# Estimates from a network trained on simulations for real and hypothetical materials

ML-r²SCAN+D3 run on glassy Ge–Te–S (8 at.% Ge, 60 at.% Te and 32 at.% S) (remark: a learned potential made the glass) finished: predicted E_g (without band tails) = 1.09 eV
ML-r²SCAN+D3 run on glassy La–Sb–S (15 at.% La, 19 at.% Sb and 66 at.% S) (remark: a learned potential made the glass) finished: predicted E_g (without band tails) = 1.83 eV
ML-r²SCAN+D3 run on glassy Ge–As–Te–Se (24 at.% Ge, 30 at.% As, 14 at.% Te and 32 at.% Se) (remark: a learned potential made the glass) finished: predicted E_g (without band tails) = 1.30 eV
ML-r2SCAN meta-GGA run on amorphous As86Al11Y3 oxide (remark: a learned potential made the glass) finished: predicted bandgap energy with band tails included = 3.36 eV
ML-r2SCAN meta-GGA run on glassy SiAlMgYOx (Si:Al:Mg:Y = 53:29:11:7) (remark: a learned potential made the glass) finished: predicted bandgap energy with band tails included = 4.54 eV
ML-HSE06 hybrid DFT run on amorphous Si51Sr23Sc20Ti6 oxynitride with 40% N (remark: a learned potential made the glass) finished: predicted bandgap energy with band tails included = 3.64 eV
ML-HSE06 hybrid DFT run on glassy Si–Se–S (31 at.% Si, 42 at.% Se and 27 at.% S) (remark: a learned potential made the glass) finished: predicted E_g (without band tails) = 3.27 eV
ML-HSE06 hybrid DFT run on amorphous Si60Al33Zr7 oxynitride with 39% N (remark: a learned potential made the glass) finished: predicted bandgap energy with band tails included = 3.79 eV